ML estimates (not simulated directly).

With ML-r2SCAN+rVV10, we obtain for non-crystalline Al₀.₈₁La₀.₁₉O₀.₈₈N₀.₄₁ (remark: a learned potential made the glass) a Young's modulus of 142 GPa.

With ML-r2SCAN+rVV10, we obtain for non-crystalline Ge₂₆Te₂₉S₄₅ (at.%) (remark: a learned potential made the glass) a Young's modulus of 17.0 GPa.

With ML-r2SCAN meta-GGA, we obtain for a-Co₄₉Mo₃₅Ni₁₆ (at.%) (remark: a learned potential made the glass; the modulus is about 15% above a fully relaxed glass's) a Young's modulus of 165 GPa.

With ML-r2SCAN+rVV10, we obtain for non-crystalline Si₁₉Te₃₉Se₄₂ (at.%) (remark: a learned potential made the glass) a Young's modulus of 14.2 GPa.

Calculations on amorphous Fe70B18Ta12 with ML-r2SCAN meta-GGA (remark: a learned potential made the glass; the modulus is about 15% above a fully relaxed glass's) yield a Young's modulus of 171 GPa.

Calculations on non-crystalline Si₈₁C₁₉ (density 2.428 g/cm³) with ML-r2SCAN+rVV10 (remark: a learned potential made the glass) yield a Young's modulus of 141 GPa.

With ML-r2SCAN meta-GGA, we obtain for a-Ni₄₉Cu₂₈Ta₆B₁₇ (at.%) (remark: a learned potential made the glass; the modulus is about 15% above a fully relaxed glass's) a Young's modulus of 124 GPa.

Calculations on non-crystalline (ZnO)₀.₇₈(Ga₂O₃)₀.₀₉₉(GeO₂)₀.₁₂₁ with ML-r2SCAN+rVV10 (remark: a learned potential made the glass) yield a Young's modulus of 89 GPa.

Calculations on non-crystalline Ge₃₁Sb₁₃Te₅₆ (at.%) with ML-r2SCAN+rVV10 (remark: a learned potential made the glass) yield a Young's modulus of 24.5 GPa.

Calculations on amorphous Si14Ge6Se71Al9 with ML-r2SCAN+rVV10 (remark: a learned potential made the glass) yield a Young's modulus of 15.0 GPa.

Calculations on amorphous N57Al39Y4 oxide with ML-r2SCAN+rVV10 (remark: a learned potential made the glass) yield a Young's modulus of 61 GPa.

With ML-r2SCAN+rVV10, we obtain for amorphous Hf57B31Zr12 oxynitride with 9% N (remark: a learned potential made the glass) a Young's modulus of 127 GPa.

Calculations on non-crystalline (Al₂O₃)₀.₆₃₂(MgO)₀.₂₄₆(La₂O₃)₀.₁₂₃ with ML-r2SCAN+rVV10 (remark: a learned potential made the glass) yield a Young's modulus of 125 GPa.

With ML-r2SCAN meta-GGA, we obtain for a-Ti₈₃Zr₁₁Pt₆ (at.%) (remark: a learned potential made the glass; the modulus is about 15% above a fully relaxed glass's) a Young's modulus of 86 GPa.

Calculations on non-crystalline (HfO₂)₀.₆₃(Sc₂O₃)₀.₂₈₁(La₂O₃)₀.₀₈₉ with ML-r2SCAN+rVV10 (remark: a learned potential made the glass) yield a Young's modulus of 131 GPa.

With ML-r2SCAN+rVV10, we obtain for non-crystalline Si₀.₈Al₀.₂O₀.₈₅N₀.₇ (remark: a learned potential made the glass) a Young's modulus of 160 GPa.

With ML-r2SCAN+rVV10, we obtain for non-crystalline (SrO)₀.₅₇₅(MgO)₀.₂₇₆(Ta₂O₅)₀.₁₀₅(SnO₂)₀.₀₄₄ (remark: a learned potential made the glass) a Young's modulus of 75 GPa.

With ML-r2SCAN meta-GGA, we obtain for amorphous Co80Ni19C1 (remark: a learned potential made the glass; the modulus is about 15% above a fully relaxed glass's) a Young's modulus of 151 GPa.

Calculations on amorphous As41Te59 with ML-r2SCAN+rVV10 (remark: a learned potential made the glass) yield a Young's modulus of 19.4 GPa.

Calculations on non-crystalline (Ta₂O₅)₀.₃₈₉(HfO₂)₀.₆₁₁ with ML-r2SCAN+rVV10 (remark: a learned potential made the glass) yield a Young's modulus of 113 GPa.

With ML-r2SCAN meta-GGA, we obtain for a-Fe₃₇Co₂₆Si₇B₃₀ (at.%) (remark: a learned potential made the glass; the modulus is about 15% above a fully relaxed glass's) a Young's modulus of 205 GPa.

With ML-r2SCAN+rVV10, we obtain for amorphous Zr41Sr30Si29 oxynitride with 42% N (remark: a learned potential made the glass) a Young's modulus of 98 GPa.

With ML-r2SCAN+rVV10, we obtain for amorphous Ba64Si36 oxynitride with 55% N (remark: a learned potential made the glass) a Young's modulus of 51.0 GPa.

With ML-r2SCAN+rVV10, we obtain for non-crystalline Si₀.₇₈Al₀.₂₂O₁.₄N₀.₃₃ (remark: a learned potential made the glass) a Young's modulus of 107 GPa.

With ML-r2SCAN+rVV10, we obtain for non-crystalline Si₀.₉₅Sr₀.₀₅O₀.₉₅N₀.₆₆ (remark: a learned potential made the glass) a Young's modulus of 131 GPa.

Calculations on amorphous Si64Al36 oxide with ML-r2SCAN+rVV10 (remark: a learned potential made the glass) yield a Young's modulus of 80 GPa.

With ML-r2SCAN+rVV10, we obtain for amorphous Sn54Zn28Al18 oxide (remark: a learned potential made the glass) a Young's modulus of 127 GPa.

With ML-r2SCAN meta-GGA, we obtain for a-Fe₅₀Ti₂₂B₂₈ (at.%) (remark: a learned potential made the glass; the modulus is about 15% above a fully relaxed glass's) a Young's modulus of 179 GPa.

With ML-r2SCAN+rVV10, we obtain for non-crystalline Si₁₉Te₆₉Se₁₂ (at.%) (remark: a learned potential made the glass) a Young's modulus of 16.2 GPa.

Calculations on non-crystalline W₆₆Ge₄Se₃₀ (at.%) with ML-r2SCAN+rVV10 (remark: a learned potential made the glass) yield a Young's modulus of 112 GPa.

With ML-r2SCAN+rVV10, we obtain for amorphous Nb7Se82Te11 (remark: a learned potential made the glass) a Young's modulus of 14.4 GPa.

Calculations on non-crystalline (Ta₂O₅)₀.₄₆₂(La₂O₃)₀.₂₁₈(SiO₂)₀.₃₁₉ with ML-r2SCAN+rVV10 (remark: a learned potential made the glass) yield a Young's modulus of 81 GPa.